Estimates, from a fitted model

For each compound: ML-estimated Young modulus [GPa]; ML-estimated mean atomic volume [Å³]
Mo0.76Pd0.24: 250 15.32
GaAs0.4Sb0.6 (space group F-43m, no. 216): 90 25.9
Sc1.21Yb0.79Si2O7: 200 11.94
Na2BSb8N15: 65 15.93
HfZrNbVSi5Ru (space group Fm-3m, no. 225): 260 15.33
Hf0.03Ta0.97C0.994: 510 11.04
Hf0.6Zr0.4Ir0.935: 190 17.76
Cd13Dy: 73 21.9
ErHfTaNbVC5: 400 11.81
HfNbIrTiVC5 (space group Fm-3m, no. 225): 380 10.83
Pt0.9Ta0.1C (space group Fm-3m): 170 12.56
TaSbS2O8: 58 14.15
BaHf2N4Sr: 150 16.55
Gd2SrCo2O7: 200 11.88
Pt3.4Rh0.6: 190 14.90
TiB0.4925Al1.4775 (space group P6/mmm, no. 191): 250 14.20